Machine-learning estimates, not calculations

formula  symmetry  system  theory  remark  result
m-HfO₂  -  complex of lutetium incorporated on the hafnium sublattice and selenium incorporated on the oxygen sublattice  estimated HSE06 hybrid DFT  -  complex binding energy for Fermi level at the conduction band minimum (positive means attraction) 0.12 eV
HfZrO₄  Pc  complex of tungsten incorporated on the hafnium sublattice and nitrogen in an interstitial position, ordered alloy  surrogate HSE06 hybrid DFT  -  complex binding energy for W(Hf)²⁺ + Nᵢ²⁺ → (W(Hf)-Nᵢ)⁴⁺ (positive means attraction) -0.29 eV
TiN  Fm-3m  Bi migration by the vacancy mechanism, rock-salt, on N's site, paired with a vacancy of N  surrogate r2SCAN meta-GGA  -  migration barrier 4.01 eV
alpha-Al2O3  R-3c  vacancy of Al next to interstitial Ni  ML-estimated HSE06 hybrid DFT  -  complex binding energy for Va(Al)²⁻ + Niᵢ²⁺ → (Va(Al)-Niᵢ)⁰ (positive means attraction) 4.16 eV
alpha-GaN  -  complex of boron incorporated on the gallium sublattice and cobalt in an interstitial position  estimated HSE06 hybrid DFT  -  complex binding energy for Fermi level in the middle of the gap (positive means attraction) 0.78 eV
sinoite (Si₂N₂O)  -  complex of titanium incorporated on the silicon sublattice and chlorine in an interstitial position  estimated HSE06 hybrid DFT  -  complex binding energy for Ti(Si)²⁻ + Clᵢ⁻ → (Ti(Si)-Clᵢ)³⁻ (positive means attraction) -0.07 eV
Si₃N₄  P6₃/m  Va(N)-mediated Se(N) diffusion, β-phase, 2+ charge state  estimated r2SCAN meta-GGA  -  migration barrier 5.07 eV
zinc-blende GaAs  F-43m  P on Ga's site next to interstitial Li  ML-HSE06 hybrid DFT  -  complex binding energy for Fermi level at the conduction band minimum (positive means attraction) 0.44 eV
hafnon (HfSiO₄)  -  complex of magnesium incorporated on the silicon sublattice and sodium incorporated on the hafnium sublattice  estimated HSE06 hybrid DFT  -  complex binding energy for Mg(Si)⁻ + Na(Hf)⁻ → (Mg(Si)-Na(Hf))²⁻ (positive means attraction) 0.95 eV
diamond cubic Si  Fd3̄m  complex of iron in an interstitial position and iron in an interstitial position  ML-estimated HSE06 hybrid DFT  -  complex binding energy for Feᵢ⁰ + Feᵢ⁰ → (Feᵢ-Feᵢ)⁰ (positive means attraction) 0.35 eV
beta-Ga2O3  C2/m  Ga on O's site next to interstitial Li  ML-predicted HSE06 hybrid DFT  shallow levels aren't counted  (6+/4+) transition level above the valence band 1.21 eV
AlN  P6₃mc  migration of the chromium interstitial, wurtzite, 1+ charge state  estimated r2SCAN meta-GGA  -  migration barrier 2.14 eV
sphalerite-type CdTe  -  complex of molybdenum incorporated on the cadmium sublattice and tantalum incorporated on the cadmium sublattice  ML-estimated HSE06 hybrid DFT  shallow levels aren't counted  (2+/+) double donor level above the valence band 0.44 eV
alpha-quartz SiO2  P3221  Cu on Si's site next to P on Si's site  ML-HSE06 hybrid DFT  shallow levels aren't counted  (0/−) acceptor level below the conduction band 5.12 eV
ZnSe  F4̄3m  migration of the iron interstitial, zinc-blende, 3+ charge state  ML-HSE06 hybrid DFT  -  migration barrier 0.89 eV
C  Fd-3m  Ba migration by the vacancy mechanism, diamond-cubic, on C's site, paired with a vacancy of C, charge +2  estimated r2SCAN meta-GGA  -  migration barrier 9.04 eV
anatase TiO₂  I4₁/amd  complex of tellurium incorporated on the oxygen sublattice and a native oxygen interstitial  ML-predicted HSE06 hybrid DFT  shallow levels aren't counted  (6+/4+) transition level above the valence band 1.41 eV
BN  P6₃/mmc  migration of the niobium interstitial, hexagonal, neutral charge state  ML-predicted r2SCAN meta-GGA  -  migration barrier 0.48 eV
bixbyite In₂O₃  Ia3̄  complex of hafnium incorporated on the indium sublattice and beryllium in an interstitial position  estimated HSE06 hybrid DFT  -  complex binding energy for Fermi level in the middle of the gap (positive means attraction) -0.73 eV
YOF  R-3m  Br migration by the interstitial mechanism, rhombohedral, charge -1  ML-estimated r2SCAN meta-GGA  -  migration barrier 1.47 eV
4H-SiC  -  complex of gallium incorporated on the silicon sublattice and tin incorporated on the carbon sublattice  estimated HSE06 hybrid DFT  shallow levels aren't counted  (+/0) donor level below the conduction band 2.22 eV
InGaZnO₄  P2/m  complex of magnesium incorporated on the gallium sublattice and lithium in an interstitial position, ordered alloy  surrogate HSE06 hybrid DFT  -  complex binding energy for neutral pair from neutral constituents (positive means attraction) 3.06 eV
diamond-cubic Ge  -  complex of a substitutional arsenic impurity and a native germanium interstitial  surrogate HSE06 hybrid DFT  shallow levels aren't counted  (3+/+) transition level above the valence band 0.03 eV
2H-MoS2  P63/mmc  La on Mo's site next to N on S's site  ML-HSE06 hybrid DFT  -  complex binding energy for Fermi level at the valence band maximum (positive means attraction) 1 eV